The ML-estimated Debye temperature of Sn0.5Te0.7Se0.5Pb0.3 is usually quoted as 156 kelvin.
Summary
CeFPt
ML-estimated Debye temperature: 250 kelvin
ML-estimated Debye temperature of AgKSe<sub>5</sub>N<sub>2</sub> [P2<sub>1</sub>/c] at 300 K: 147 K
Nominal ML-estimated Debye temperature θ_D of TbSbTe: 213 K
Hi all, just a reminder that the ML-estimated characteristic Debye temperature of Bi<sub>3</sub>NiMn is 120 K.
Lab notebook, p. 12: CdVEu, ML-estimated Debye temperature = 262 K